Values estimated by a neural network for materials that may not exist (not simulated directly).

1. CuInGeSe4 [I-4]: ML-r2SCAN+rVV10 and r2SCAN effective LO phonon energy ħω_LO 23.1 meV
2. La4Mg12Zn6Ag3PtS2 [No. 157]: ML-r²SCAN color coordinate L* 82.1
3. Ca3GeO4 [No. 123], at a temperature of 300 K: ML-r2SCAN+rVV10 lattice thermal conductivity κ_L for 100 nm grains 4.5 W/(m K)
4. C14H14ZnCl2P2O [No. 14]: ML-r2SCAN+rVV10 estimated E_g (direct) 3.71 eV
5. V2SiB4RhO13 [No. 102]: ML-r2SCAN+U A_U 0.60
6. YMnAlO5 [P-3m1]: ML-r2SCAN+U energy of the lowest non-ferromagnetic order relative to the ferromagnetic state -4 meV per magnetic atom
7. YInN2(001) slab [No. 123], from the bulk band edges: ML-r²SCAN EA 2.96 eV
8. RhIrO4 [No. 109]: ML-r2SCAN+U energy of the lowest non-ferromagnetic order relative to the ferromagnetic state 4 meV per magnetic atom
9. ZnCdSnO4 [No. 74]: ML-r2SCAN+U and PBEsol+U infrared intensity sum 4145 km/mol
10. Cu13Ge5 [No. 12]: ML-r²SCAN θ_D 295 K
11. AlZn8Ge7Rh16 [No. 186]: ML-r²SCAN imaginary part of the interband dielectric function at 0.75 eV 34.3
12. Ba5Mg2Bi5F [No. 63]: ML-r2SCAN+rVV10 absorption cross section per unit volume of a small sphere in water from 400 to 700 nm 8.96 μm²/μm³
13. ordered Y3MnIn1.5Ga1.5Si2 [No. 44]: ML-r²SCAN absorption cross section per unit volume of a small sphere in water from 700 to 1350 nm 4.68 μm²/μm³
14. Ba3Nd3BiO9 [R3]: ML-r²SCAN vibrational free energy F_vib at T = 50 K 41.6 meV per atom
15. Sb9As3Se7S21F4 [No. 12]: ML-r2SCAN with spin–orbit coupling conduction-band spin splitting 0.0 meV
16. Ba9Mg4Al6Zn2F48 [No. 14]: ML-HSE electronic part of the polarisability (α_el) 44.2 Å³ per formula unit
17. Hf3NiRu2 [No. 123]: ML-r²SCAN E 229 GPa
18. Y2NPb [No. 194]: ML-r²SCAN absorption cross section per unit volume of a small sphere in water from 400 to 700 nm 23.3 μm²/μm³
19. K3AgRu2O6 [C2/m]: ML-r²SCAN largest on-site spin moment (sphere-integrated) 1.11 μB
20. LaYTa2(PO4)4(CrO4)2 [No. 1]: ML-HSE density ρ 3.95 g/cm³
21. Y2CuGe2 [No. 12]: ML-r²SCAN θ_D 371 K
22. Al2Bi2SeO9 [C2/c]: ML-r2SCAN and HSE06 IR intensity of the most intense mode 1914 km/mol
23. Mg3Th2In3 [No. 47]: ML-r²SCAN (remark: probably metallic, and in good metals electrons carry most of the heat) lower limit of lattice thermal conductivity 0.549 W/(m K)
24. Sc4Ir2PdSn [No. 166]: ML-r²SCAN reflectance dip wavelength 500 nm
25. Ba6SbSe3S2 [C2/m]: ML-r2SCAN+rVV10 first (lowest) plasmon energy 2.0 eV
26. Mn7Cr8PdO40 [No. 127]: ML-r2SCAN+U vibrational free energy F_vib at T = 1000 K -177 meV per atom
27. BaSnF6 (barium hexafluorostannate) [No. 148], Nb substituting for Sn (NbSn), at the chemical potential limit most favorable to the defect: ML-r2SCAN with HSE06 band edges (remark: further charges may be stable) energy of formation for net charge 0 with the electron chemical potential at the VBM 1.41 eV
28. MoCr5Ir6 [Immm]: ML-r²SCAN cohesive energy (E_coh) 5.72 eV atom⁻¹
29. Ca6La6Y2ScNb3 [Immm]: ML-r²SCAN mean atomic volume 34.5 Å3/atom
30. orthorhombic SrH2(001)/trigonal SiO2(10-11), fit 3: ML-r2SCAN+rVV10 with HSE06 band edges conduction band discontinuity ΔE_c (positive if higher in SrH2) -0.70 eV
31. C10H17Cl4S3Nb [P-1]: ML-r2SCAN+rVV10 shifted to the HSE06 gap η_max of an ideal 0.5 μm thick solar cell (direct transitions only) 5.9 %
32. Ta2MgNi9 [No. 123]: ML-r²SCAN solar absorptivity of the opaque material 38.1 %